Crystal & Space group & Functional & C33 [GPa] \\
\hline
BaSrMgNiB4O10 & P-4 & ML-r²SCAN & 126 \\
CuMgCd2Se4 (copper magnesium cadmium selenide) & I-42m, tetragonal & ML-r²SCAN & 64 \\
Hf-Ta-Ag compound HfTa2Ag5 & I4/mmm, tetragonal & ML-r²SCAN & 170 \\
Mn2GeS3 & P-3m1, trigonal & ML-r2SCAN+rVV10 & 104 \\
La3ZrBe24Si4 (lanthanum zirconium beryllium silicide) & R3m, rhombohedral & ML-r²SCAN & 250 \\
V-Mo-Cr compound V6Mo5Cr & Cmmm, orthorhombic & ML-r²SCAN & 333 \\
Nd6C3OS2 & C2/m, monoclinic & ML-r²SCAN & 183 \\
Rb2Pu2Ni3Hg5Se12 & P-4m2 & ML-r2SCAN+rVV10 & 53 \\
Ba8Ga8O19 (barium gallium oxide) & Cm, monoclinic & ML-r²SCAN & 142 \\
Sm4Ti3VC8 (samarium titanium vanadium carbide) & Pmmn, orthorhombic & ML-r²SCAN & 275 \\
CaZn2Si2 (calcium zinc silicide) & Cccm, orthorhombic & ML-r²SCAN & 146 \\
Zr-Co-Sn compound Zr6CoSn2 & P-62m, hexagonal & ML-r²SCAN & 151 \\